Q: What does ML-HSE06 with spin–orbit coupling give for the junction between InP0.25As0.75 and InAs grown on InP(001) (remark: this method failed a lab check)?
A: The hole barrier from the first layer into the second is -0.12 eV.

Task: estimate the ML-HSE06 with spin–orbit coupling result for the junction between Zn0.5625Cd0.4375Se0.375Te0.625 and In0.125Al0.875As0.1875Sb0.8125 grown on AlSb(001) (remark: this method failed a lab check).
Answer: hole barrier from the first layer into the second -0.51 eV